Rough figures, taken from calculations and perturbed at random

crystal, space group, system, theory, remark, "pair binding energy ((Al_{Hf}–W_{Hf})[-5] from Al_{Hf}[-1] + W_{Hf}[-4], positive means attraction) [eV]"
ordered Hf0.5Zr0.5O2, "Pc, no. 7", "W_{Hf}–Al_{Hf} complex, chemically ordered alloy", approximate HSE06, some electrons of Al_Hf–W_Hf(-5) may be the host's own; Al_Hf–W_Hf(-5) may not be converged; some electrons of W_Hf(-4) may be the host's own, 0.01